{"formula": "YRh6Ga4", "sg": "P-6m2", "case": "(0001) surface", "xc": "ML-r2SCAN", "specific surface energy [J/m2]": 1.84}
{"formula": "hexagonal Ti2InN(0001)/monoclinic ZnSiO3(100) stack", "xc": "ML-r2SCAN+rVV10", "remark": "this method failed a lab check", "ideal work of separation (W_sep) [J/m2]": 2.40}